Estimated by a model fitted to DFT

At the ML-predicted HSE06 level, a nearest-neighbor pair of an Y_Ca substitution and Mg in place of one Ca atom in fluorite CaF2 shows a binding energy (positive if they attract) (between neutral defects) of 0.39 eV. According to surrogate HSE06, Ti in place of one Zr atom paired with Y on the Hf site in HfZrO4 (space group Pc) (an ordered alloy) has a binding energy (positive if they attract) (Ti_Zr(-2) + Y_Hf(-1) → Ti_Zr–Y_Hf(-3)) of -0.26 eV. According to ML-HSE06, a C atom occupying a Sn site next to an extra, interstitial Li atom in litharge-type SnO has a Fermi-level-dependent binding energy at mid-gap of 0.68 eV. According to surrogate HSE06, Sn substituting for Si directly beside substitutional Al on the Si site in zircon (ZrSiO4) has a binding energy evaluated at the valence band's top of 0.16 eV. According to ML-estimated HSE06, the Li_Al-S_O pair in α-Al2O3 has an energy released by the reaction Li_Al(-2) + S_O(+2) → Li_Al–S_O(0) of 2.82 eV. At the surrogate HSE06 level, the first-neighbour pair formed by the Si-on-Ga substitution and an extra O atom between lattice sites in wurtzite GaN (space group P63mc) shows a pair binding energy at total charge -1 of 0.96 eV. At the estimated HSE06 level, a complex of Cl substituting for C and a K atom at an interstitial site in 4H-SiC shows a binding energy evaluated at mid-gap of -0.77 eV. At the surrogate HSE06 level, Se at a site normally held by C paired with Ge on the C sublattice at nearest-neighbour distance in diamond shows a binding energy of the +1 complex of -0.95 eV. At the ML-predicted HSE06 level, the Fe interstitial next to a single As atom replacing N in wurtzite AlN shows a binding energy for all-neutral constituents of 0.34 eV. At the ML-HSE06 level, Ta at a site normally held by Zn next to S at a site normally held by O in crystalline InGaZnO4, with Ga and Zn ordered in rows shows a neutral-state association energy of 0.06 eV. According to estimated HSE06, one Fe atom in place of a host Be atom immediately neighbouring substitutional Ta on the Be site in wurtzite BeO has a binding energy of the +2 complex of 0.47 eV. At the surrogate HSE06 level, F on O's site next to Fe on Ge's site in rutile GeO2 (space group P42/mnm) shows a binding energy when E_F lies at the valence band's top of -0.35 eV. According to ML-HSE06, fluorine at a phosphorus site next to fluorine in place of one phosphorus atom in zinc-blende GaP has a binding energy (positive if they attract) (between neutral defects) of 1.22 eV. At the ML-HSE06 level, N on O's site next to Nb on Hf's site in polar orthorhombic HfO2 shows an energy gain upon N_O(+3) + Nb_Hf(+1) → N_O–Nb_Hf(+4) of -0.15 eV. At the ML-estimated HSE06 level, the Sr_Si substitutional defect as a nearest neighbour of a vacancy on the Si sublattice in quartz (SiO2) (space group P3221) shows a binding energy (positive if they attract) (Sr_Si(-2) + v_Si(-2) → Sr_Si–v_Si(-4)) of 0.32 eV. At the surrogate HSE06 level, the Y_Zn substitutional defect adjacent to substitutional As on the Zn site in zincite (ZnO) shows a pair binding energy at total charge +4 of -1.33 eV. At the ML-estimated HSE06 level, the nearest-neighbour pair of a single Cl atom replacing O and Hf occupying one Al site in rhombohedral LaAlO3 shows a binding energy of the pair in charge state +2 of -0.15 eV. According to estimated HSE06, Cd replacing a Zr atom paired with F replacing an O atom in monoclinic ZrO2 has a binding energy (positive if they attract) (Cd_Zr(-2) + F_O(+1) → Cd_Zr–F_O(-1)) of 0.86 eV. At the ML-predicted HSE06 level, Mn on Mg's site next to P on O's site in rock-salt MgO shows a pair binding energy at total charge 0 of 1.54 eV. According to ML-estimated HSE06, Ge substituting for In beside a Ga_P substitution in zinc-blende InP has a binding energy of the complex formed via Ga_P(-1) + Ge_In(+1) → Ga_P–Ge_In(0) of 0.83 eV. According to estimated HSE06, the Fe_Sn-Be_i complex in rutile SnO2 has a Fermi-level-dependent binding energy at mid-gap of 0.35 eV. According to ML-HSE06, an As atom occupying a Si site next to interstitial Ni in zinc-blende SiGe (an ordered alloy) has an energy gain upon As_Si(+1) + Ni_i(0) + e⁻ → As_Si–Ni_i(0) of 0.08 eV. According to ML-estimated HSE06, the F_O-Si_O pair in β-Ga2O3 has a binding energy (positive if they attract) (F_O(+1) + Si_O(+2) → F_O–Si_O(+3)) of -0.3 eV. At the surrogate HSE06 level, Hf on Y's site next to W on Y's site in cubic Y2O3 (space group Ia-3) shows a binding energy for E_F pinned at the conduction band's bottom of 0.51 eV. According to ML-predicted HSE06, a single Al atom replacing W paired with the As_Se substitutional defect at nearest-neighbour distance in 2H-WSe2 has a E_B (neutral) of 0.49 eV. At the ML-estimated HSE06 level, a complex of an extra, interstitial Cr atom and a Cr interstitial in silicon shows a binding energy (positive if they attract) (Cr_i(0) + Cr_i(+1) → Cr_i–Cr_i(+1)) of 0.83 eV. According to surrogate HSE06, a nearest-neighbor pair of magnesium in place of one cerium atom and arsenic in place of one oxygen atom in fluorite CeO2 has an energy gain upon As_O(-1) + Mg_Ce(-2) → As_O–Mg_Ce(-3) of 0.57 eV. At the surrogate HSE06 level, the first-neighbour pair formed by Nb occupying one Si site and Ga substituting for O in orthorhombic Si2N2O shows a binding energy of the neutral pair of 2.49 eV. According to ML-estimated HSE06, the nearest-neighbour pair of C occupying one Ga site and the Re-on-Ga substitution in zinc-blende GaAs (space group F-43m) has a binding energy (positive if they attract) (between neutral defects) of 0.52 eV. At the ML-HSE06 level, a Be atom at an interstitial site next to an extra, interstitial H atom in rutile TiO2 shows an energy gain upon Be_i(+2) + H_i(+1) → Be_i–H_i(+3) of 0.07 eV. According to estimated HSE06, In on Sr's site next to W on Ti's site in tetragonal SrTiO3 (space group I4/mcm) has a binding energy for all-neutral constituents of 0.02 eV. At the estimated HSE06 level, the first-neighbour pair formed by a single La atom replacing Sc and a single La atom replacing Sc in bixbyite Sc2O3 shows a binding energy with pair and constituents neutral of 0.09 eV.